# Neural-network predictions for possibly hypothetical materials (not calculations)

Bi2Se3 monolayer supported on ZrSiTe by ML-r²SCAN+rVV10 → unrelaxed work of separation 0.26 J/m²
amorphous Si54Al24La22 oxynitride with 40% N by ML-HSE06 hybrid DFT (remark: a learned potential made the glass) → estimated gap with tail states 4.20 eV
Pd4AgZn5 (P4/mmm) by ML-r2SCAN meta-GGA → shear modulus 46.1 GPa
monoclinic GdNbO4 (22-1) covered by tetragonal HfH2 (101) by ML-r²SCAN+rVV10 with HSE06 band edges (remark: this method failed a lab check; 4f levels left out) → electron barrier 0.85 eV
amorphous C62B33H5 at 2.449 g/cm³ by ML-r²SCAN+rVV10 (remark: a learned potential made the glass) → Young's modulus 320 GPa
glassy Zr0.75Al0.25O1.88 by ML-r²SCAN+rVV10 (remark: a learned potential made the glass) → density 5.05 g/cm³
Tb3MgCd2 (Cmmm) by ML-r2SCAN meta-GGA → phonon-limited resistivity at 300 K 66 μΩ cm
Zn on InP(001) by ML-r2SCAN meta-GGA → interface energy 0.50 J/m²
Pt5GaGe (P4/mmm), (001) surface by ML-r2SCAN meta-GGA → work function 5.07 eV
In3VMn2 (P4/mmm) by ML-r2SCAN meta-GGA → plasma frequency 3.10 eV
MnCuAuZn (F-43m), (111) slab by ML-r2SCAN meta-GGA → surface energy 1.38 J/m²
thorium oxysulfide (P213) by ML-r2SCAN meta-GGA → static dielectric constant 19.5
Y4AsPSe2 (Cmce) by ML-r2SCAN meta-GGA → bulk modulus 83 GPa
YSc2Se2S (P3m1) by ML-r2SCAN meta-GGA → shear modulus 49 GPa
Mg2MnSiO4(OH)2 (R3m) by ML-r²SCAN+U → bulk modulus 105 GPa
ordered ZnTe0.5Se0.5 (P-4m2), point defect Al(Zn) by an ML model of the study of a defect (r²SCAN+rVV10, against HSE06's band edges, with one trapped carrier's self-interaction removed) (remark: further charges may be stable) → defect's formation energy in mid-gap, under the growth that favours it 0.07 eV
lithium metavanadate (P21/c) by ML-r²SCAN+rVV10 → estimated band gap 3.42 eV
Rh4Nb7 (P-1) by ML-r2SCAN meta-GGA → shear modulus 68 GPa
ZnGa2Se4 (I-42m) by ML-r2SCAN meta-GGA → estimated band gap 1.65 eV
Y2Co2Ga (Cmmm) by ML-r2SCAN meta-GGA → estimated band gap 0.00 eV
Pd (111) on MgGa2O4 (001) by ML-r²SCAN+rVV10 (remark: this method failed a lab check) → work of separation 1.09 J/m²
LiZn3RuO6 (R-3c) by ML-r2SCAN meta-GGA → hole mass 3.5 m_e
Mo (Im-3m), dilute Pd solute by ML-r2SCAN meta-GGA → heat of solution from its element 0.95 eV
antimonene monolayer supported on Pd (110) by ML-r²SCAN+rVV10 → unrelaxed work of separation 3.13 J/m²
Mg7In8Te14S (Pca21), point defect V(Mg) by ML-r²SCAN+rVV10 with HSE06 band edges (remark: further charges may be stable) → transition level above valence band (0/-1) 0.38 eV
SrMgH4 (P21/c), point defect Mn(Mg), Δμ at the growth limit of lowest defect ΔHf by ML-r²SCAN with HSE06 band edges (remark: further charges may be stable) → formation energy with Fermi level in mid gap 0.80 eV
PdAu2Sc (Pnma), (100) slab by ML-r2SCAN meta-GGA → work function 4.42 eV
C3H3LiFeO6 (P213) by ML-r²SCAN+U+rVV10 and HSE06 → static dielectric constant 4.63
Cs3LuSe3 (P213), (100) slab by ML-r2SCAN meta-GGA → ionization energy 3.53 eV
PbTiO3/KTa0.5Nb0.5O3, coherently strained to (001)-oriented BaSnO3 by an ML model of a dielectric-dependent hybrid+SOC (remark: this method failed a lab check) → hole barrier from the first layer into the second 0.80 eV
cubic HfC (100) deposited on orthorhombic Sr2Ge (001) by ML-r²SCAN+rVV10 (remark: this method failed a lab check) → work of separation 1.10 J/m²
V (110) on BaO (110) by ML-r²SCAN+rVV10 (remark: this method failed a lab check) → work of separation 2.06 J/m²